These calculated values have been blurred a little, so none is exact.

Density functional theory with approximate r2SCAN meta-GGA puts the migration barrier (along [0 0 1]) for diffusion of interstitial Hf in TiO2 (P42/mnm, no. 136, rutile, +4 charge state) (remark: In r2SCAN a form with the displaced host atom further from the guest, or the host further rearranged, lies up to 0.6 eV below the lowest compact form) at 1.4 eV.
For the conduction offset (film less substrate) for the P-31m PbSb2O6(11-20)/P42/mnm MnO2(101) interface, the approximate r2SCAN+rVV10 with HSE06 band edges value is about 1.5 eV.
Estimated metastable transition level below conduction band (-3/-4) for a C–C defect pair (C_Si–C_Si) in beta-Si3N4 (remark: C_Si–C_Si(-4) may not be converged) (approximate HSE06 hybrid DFT): 1.9 eV.
The short answer is that the approximate r2SCAN+rVV10 with HSE06 band edges conduction offset (film less substrate) for the Pm-3m KMnF3(100)/Amm2 BaTiO3(100) interface is 2.41 eV.
Note that the approximate r2SCAN+rVV10 with HSE06 band edges valence offset (film less substrate) for the R-3c NaNO3(0001)/P41212 SiO2(101) interface is 1.7 eV.
With approximate r2SCAN+rVV10 with HSE06 band edges, the electron barrier for the P-6m2 WC(11-20)/Pnma Ca2GeO4(010) interface (remark: this method failed a lab check: a barrier's change between two metals on one substrate) is 0.9 eV.
Within the approximate HSE06 hybrid DFT approximation, the transition level above valence band (+3/+2) for a vacancy–N defect pair (V_B–N_B) in h-BN (remark: N_B–v_B(+3) can rearrange into a lower defect; a lower state of N_B–v_B(+3) may be missing; N_B–v_B(+3) may not be converged; N_B–v_B(+2) may not be converged) takes the value about 0.29 eV.
Within approximate r2SCAN meta-GGA, the migration barrier (in all three dimensions) for diffusion of O-site Cl via O vacancies in TiO2 (I41/amd, no. 141, anatase, +3 charge state) (remark: The r2SCAN search in 96 sites also met a path whose top is at only about 1.5 eV) comes to 2.1 eV.
We consider a vacancy–C defect pair (V_O–C_N) in sinoite (Si2N2O), for which the approximate HSE06 hybrid DFT binding energy (positive if they attract) (C_N(-1) + v_O(0) → C_N–v_O(-1)) is about 0.28 eV.
[approximate HSE06 hybrid DFT] The metastable transition level above valence band (+6/+5) for a vacancy–N defect pair (V_O–N_O) in hafnon (HfSiO4) (remark: the host may rearrange around N_O–v_O(+6); N_O–v_O(+6) may not be converged) is 1.06 eV.
The value we adopt for the approximate HSE06 hybrid DFT transition level below conduction band (-1/-3) of a H–Sr defect pair (H_i–Sr_Hf) in ordered Hf0.5Zr0.5O2 (Pc, no. 7, an ordered alloy) is about 1.4 eV.
This section concerns Ge in place of Al or Ga at the interface of Al0.5Ga0.5As on GaAs(001) (1.56×10¹⁴ per cm²), whose segregation energy (from the interior of Al0.5Ga0.5As) in approximate HSE06 hybrid DFT is about 0.02 eV.
In the case of a ZrSeS/PtTeS heterobilayer, the electron barrier from the lower sheet into the upper from approximate r2SCAN+rVV10 with HSE06 band edges is 0.2 eV.
We report the approximate HSE06 hybrid DFT binding energy (positive if they attract) (Al_C(+1) + B_C(-1) → Al_C–B_C(0)) for a B–Al defect pair (B_C–Al_C) in diamond (C) as about 1.98 eV.
